Machine-learning estimates, not calculations

When the nearest-neighbour configuration of a single O atom replacing Zr and Nb on the Zr sublattice in m-ZrO2 is calculated with surrogate HSE06, the neutral binding energy is 1.09 eV.

When an empty Ga lattice site and O at an interstitial site side by side in beta-Ga2O3 (C2/m) is calculated with ML-HSE06, the association energy for v_Ga(-1) + O_i(0) → v_Ga–O_i(-1) is 1.95 eV.

When the Be_C-Fe_i pair in diamond is calculated with ML-HSE06, the binding energy associated with Be_C(-2) + Fe_i(+1) → Be_C–Fe_i(-1) is 3.56 eV.

When the nearest-neighbour pair of Cd at a site normally held by Ga and Cl substituting for N in wurtzite GaN is calculated with ML-estimated HSE06, the binding energy at E_F = mid-gap is 1.36 eV.

We ran ML-HSE06 on the nearest-neighbour pair of substitutional F on the C site and interstitial Li in 4H-SiC (P63mc) and found that its binding energy of the complex formed via F_C(+3) + Li_i(+1) → F_C–Li_i(+4) is -1.04 eV.

We ran estimated HSE06 on a complex of one Ba atom in place of a host B atom and a single Ta atom replacing B at nearest-neighbour separation in cubic BN and found that its pair binding energy at total charge -1 is 0.87 eV.

When As on N's site next to Sn on Al's site in 2H-AlN is calculated with ML-predicted HSE06, the neutral complex dissociation energy is 0.58 eV.

We ran ML-estimated HSE06 on interstitial Li and an interstitial Li atom on neighbouring sites in α-quartz SiO2 and found that its neutral complex dissociation energy is 3.75 eV.

When the first-neighbour pair formed by one Zr atom in place of a host Y atom and La substituting for Y in cubic Y2O3 (Ia-3) is calculated with ML-predicted HSE06, the binding energy of the neutral pair is 0.16 eV.

We ran ML-HSE06 on Ga on the Mo sublattice paired with Nb substituting for Mo at nearest-neighbour distance in 2H-MoS2 (P63/mmc) and found that its energy released by the reaction Ga_Mo(0) + Nb_Mo(-1) → Ga_Mo–Nb_Mo(-1) is 0.06 eV.

We ran ML-estimated HSE06 on the first-neighbour pair formed by interstitial Li and substitutional As on the Sr site in tetragonal SrTiO3 and found that its neutral complex dissociation energy is 1.07 eV.

We ran estimated HSE06 on Fe replacing a Hf atom next to an Y atom occupying a Hf site in monoclinic HfO2 and found that its neutral-state association energy is 0.76 eV.

We ran surrogate HSE06 on a nearest-neighbor pair of a K atom at an interstitial site and Sb in place of one Ga atom in zinc-blende GaP (F-43m) and found that its association energy for Sb_Ga(0) + K_i(+1) + 2 e⁻ → Sb_Ga–K_i(-1) is 0.3 eV.

When interstitial Cl next to interstitial H in diamond cubic Si (Fd-3m) is calculated with ML-estimated HSE06, the E_B (neutral) is 2.15 eV.

We ran ML-estimated HSE06 on Sc on the Be sublattice directly beside Si substituting for Be in wurtzite BeO and found that its binding energy (positive if they attract) (Sc_Be(-1) + Si_Be(0) → Sc_Be–Si_Be(-1)) is 1.94 eV.

When the C_W-O_Se complex in bulk 2H-WSe2 is calculated with ML-predicted HSE06, the reaction energy gain for C_W(-2) + O_Se(0) → C_W–O_Se(-2) is 0.1 eV.

We ran ML-HSE06 on the La_In substitutional defect adjacent to substitutional Si on the In site in bixbyite In2O3 and found that its charge-neutral pair binding energy is 0.39 eV.

When rhenium in place of one calcium atom next to interstitial fluorine in fluorite CaF2 is calculated with ML-estimated HSE06, the binding energy (positive if they attract) (between neutral defects) is 5.46 eV.

We ran ML-HSE06 on substitutional C on the O site and the F interstitial side by side in HfSiO4 (I41/amd) and found that its energy gain upon C_O(+4) + F_i(-1) → C_O–F_i(+3) is 3.97 eV.

When a single In atom replacing Ge directly beside Si substituting for Ge in germanium is calculated with estimated HSE06, the pair binding energy for a Fermi level at mid-gap is 0 eV.

We ran ML-HSE06 on the nearest-neighbour configuration of the Fe_i defect and Ca occupying one Si site in β-Si3N4 and found that its binding energy (positive if they attract) (Ca_Si(-1) + Fe_i(+1) → Ca_Si–Fe_i(0)) is 2.28 eV.

When Fe substituting for Al next to a Mn atom at an interstitial site in alpha-Al2O3 (R-3c) is calculated with ML-HSE06, the binding energy (positive if they attract) (Fe_Al(+1) + Mn_i(+3) → Fe_Al–Mn_i(+4)) is -0.37 eV.

When an extra, interstitial manganese atom beside nitrogen replacing a silicon atom in zinc-blende SiGe (an ordered alloy) is calculated with estimated HSE06, the defect-pair binding energy for N_Si(0) + Mn_i(+1) → N_Si–Mn_i(+1) is 1.48 eV.

We ran estimated HSE06 on the first-neighbour pair formed by Al at a site normally held by Zr and a single Si atom replacing Zr in HfZrO4 (Pc) (an ordered alloy) and found that its binding energy (positive if they attract) (Al_Zr(0) + Si_Zr(+1) → Al_Zr–Si_Zr(+1)) is 0.59 eV.